Surrogate-model predictions

ML-r2SCAN predicts that C on interstitial sites with charge -2 in Si2N2O (Cmc21) (orthorhombic) has a migration barrier of 2.16 eV.
ML-estimated HSE06 predicts that the Cd_B–V_B complex with charge 0 in zinc-blende BAs has a migration enthalpy of 3.88 eV.
ML-predicted r2SCAN predicts that interstitial Y in the +1 charge state in GaAs (zinc-blende) has a migration barrier of 1.5 eV.
ML-estimated HSE06 gives the -6 state of Ba_Sn bound to a nearest-neighbour Sn vacancy in SnO2 (P42/mnm) (rutile) a rate-limiting migration barrier of 2.8 eV.
surrogate HSE06 gives interstitially diffusing In, q = +3 in 3C-SiC an activation energy for migration of 3.09 eV.
ML-estimated HSE06 predicts that Cr_int [0] in Si (Fd-3m) (diamond-cubic) has an energy barrier for diffusion (excluding formation) of 0.96 eV.
estimated r2SCAN gives interstitial Cu atoms in the +1 charge state in HfZrO4 (ordered ferroelectric) a hopping barrier for long-range diffusion of 1.14 eV.
ML-predicted r2SCAN gives interstitial Ti diffusion in GaSb (F-43m) (zinc-blende, charge +2) an energy barrier for diffusion (excluding formation) of 1.22 eV.
ML-predicted HSE06 gives Ga_i in the +1 charge state in LaAlO3 (rhombohedral) an energy barrier for diffusion (excluding formation) of 1.02 eV.
estimated r2SCAN predicts that vacancy-mediated As_Te (V_Te partner) carrying total charge 0 in ZnTe (zinc-blende) has a migration barrier of 1.73 eV.
ML-predicted r2SCAN predicts that interstitial Al carrying total charge +3 in ZrO2 (monoclinic) has a migration barrier of 2.21 eV.
ML-predicted r2SCAN gives mobile interstitial Ar in charge state 0 in wurtzite ZnO a migration barrier of 0.72 eV.